# Learned estimates of DFT results (not calculations)

Li6MgZn5 (space group Cmmm, no. 65) was studied in ML-r²SCAN, where its smallest principal Drude plasma energy ħω_p equals 6.95 eV.
Within ML-r2SCAN with HSE06's shift, silicon aluminum magnesium oxide glass (Si0.48Al0.4Mg0.12O1.68) (remark: a learned potential made the glass; this method failed a lab check) is found to have an optical constant n at 633 nm of 1.562.
Within ML-r2SCAN with HSE06 band edges, a film of V2Ga5 on silicon(100) (remark: this method failed a lab check) is found to have an EF − Ev at the interface of 0.60 eV.
GaNb2Se4 (space group Imm2, no. 44) was studied in ML-r²SCAN, where its density of states at the Fermi level equals 0.387 per eV per atom.